Surrogate-model predictions for known or invented materials (not calculations).

| formula | symmetry | system | theory | remark | result |
|---|---|---|---|---|---|
| ErInO3 | Pnma | (121) surface | ML-DFT (r2SCAN) | 4f levels left out | VBM depth below vacuum 6.3 eV |
| CaCr2S4 | Imma | (101) surface | ML-DFT (r2SCAN) | - | VBM depth below vacuum 4.2 eV |
| Mg3Ni2Pd | P-3m1 | - | ML-DFT (r2SCAN) | - | bulk modulus 100 GPa |
| KSrSbO3 | P213 | (210) surface, from the bulk band edges | ML-hybrid DFT (HSE06) | - | VBM depth below vacuum 5.1 eV |
| Cs3Na3ErTlF12 | Cmc21 | - | ML-DFT (r2SCAN) | - | clamped-ion dielectric permittivity ε(∞) 2.2 |
| Mn3FeNb8O24 | Cm | (310) facet | ML-DFT (r2SCAN) | - | VBM depth below vacuum 4.9 eV |
| Cu(100) (Fm-3m)/ZrCoBi(110) (F-43m) contact | - | - | ML-r2SCAN+rVV10 with HSE06 band edges | this method failed a lab check | Schottky barrier height for electrons 0.5 eV |
| Al14Zn10Ag5Pd | P2/m | - | ML-DFT-PBEsol | - | shear elastic modulus 36 GPa |